Machine-learning estimates, not calculations

Compound; Functional; Remark; Work of separation [J/m²]
tetragonal Mo₅Si₃(110) on a cubic SnTe(100) substrate; estimated r2SCAN+rVV10; this method failed a lab check: work of separation; 2.15
B1 LiH(100) on a rhombohedral Ba₃Nb₂O₈(011̄2) substrate; estimated r2SCAN+rVV10; -; 0.39